# A fitted model's guesses for possibly hypothetical materials (not simulated directly)

Task: estimate the ML-r²SCAN result for ZnVTeO6 [C2/c].
Answer: optical dielectric constant calculated with r2SCAN 5.18

Task: estimate the ML-r2SCANh result for Ge3Ta2O8 [R-3m].
Answer: optical permittivity ε_opt 4.31

Task: estimate the ML-r²SCAN result for SrZrN2 [P4/nmm].
Answer: optical dielectric constant calculated with r2SCAN 6.31

Q: What does ML-r2SCAN+U and HSE06 give for Na3Mg2FeO6 [C2/m]?
A: The optical permittivity ε_opt is 4.16.

Q: What does ML-r²SCAN give for RbHWO4 [P21]?
A: The optical permittivity ε_opt is 2.60.

Q: What does ML-HSE06, on the structure from r2SCAN+U give for Hf7O13 [P-1]?
A: The optical permittivity ε_opt is 4.78.

Task: estimate the ML-r²SCAN result for Cs2Pt(CO3)2 [C2/m].
Answer: optical permittivity ε_opt 2.92

Task: estimate the ML-HSE06, on the structure from r2SCAN+U result for cubic Ni3B7O13Cl.
Answer: optical permittivity ε_opt 3.26

Task: estimate the ML-HSE result for Tl2Se3 [Cmc21].
Answer: optical permittivity ε_opt 10.5

Q: What does ML-HSE give for C6H5AgN2S [P212121]?
A: The optical permittivity ε_opt is 3.21.

Task: estimate the ML-HSE result for BaHfS3 [P-1].
Answer: optical permittivity ε_opt 6.31

Task: estimate the ML-B3LYP result for Ga5O6(BO3) [Cmc21].
Answer: optical permittivity ε_opt 3.04